Surrogate-model predictions

## HfB₂(112̄0)/ZrGe(010) interface
ML-predicted r2SCAN+rVV10 results
interfacial work of separation: 4.15 J/m^2